Estimates for ideal, clean interfaces

Crystal, Theory, Remark, Result
Pd(111) in contact with ZrO2-ended BaZrO₃(001), estimated r2SCAN+rVV10, this method failed a lab check: a work of adhesion's change between two substrates, work of interfacial separation per unit area 1.4 J m-2
Pm3̄m FeNi₃(111)/I4̄2d MgSiAs₂(001) junction, estimated r2SCAN+rVV10, this method failed a lab check: work of separation, interface separation energy 2.6 J m-2
P2₁/c MoO₂(010)/P6₃mc MoN(112̄0) junction, estimated r2SCAN+rVV10, -, interface separation energy 2.5 J m-2
P3̄1m CdAs₂O₆(101̄0)/Fm3̄m Rb₂Se(110) junction, estimated r2SCAN+rVV10, -, interface separation energy 0.9 J m-2
Fm-3m Au(110) on P42/mnm MgSb2O6(101), estimated r2SCAN+rVV10, this method failed a lab check: work of separation, interface separation energy 0.8 J m-2
Fd3̄m ZnAl₂O₄(110)/F4̄3m AlAs(110) junction, estimated r2SCAN+rVV10, -, interface separation energy 1.7 J m-2
P4/mmm SrNb₄O₆(001)/P4₁2₁2 TeO₂(101) junction, estimated r2SCAN+rVV10, this method failed a lab check: work of separation, interface separation energy 1.5 J m-2
I4/m Ta₄N₅(100)/P6/mmm CoSn(101̄0) junction, estimated r2SCAN+rVV10, -, interface separation energy 2.3 J m-2